Surrogate-model predictions for known or invented materials.

[ML-DFT (r2SCAN)] rhombohedral AsMg₄N₆Nb (R-3c, No. 167): total (electronic + ionic) dielectric constant = 49.9
[ML-hybrid DFT (HSE06)] monoclinic O₈P₂W (C2/m, No. 12), hydrogen at an interstitial site (Hᵢ) (remark: further charges may be stable): transition level ε(+/0) measured from the VBM = 2.64 eV
[ML-DFT (r2SCAN)] Ni3Si on SiGe(110): specific interfacial energy = 0.89 J m-2
[ML-HSE06 on a learned potential's paths] orthorhombic Ag₂CaS₄Zr (Pmn2₁, No. 31), silver vacancy (Vac(Ag)) diffusion, ion charge: 1, path: the easiest: diffusion barrier = 0.39 eV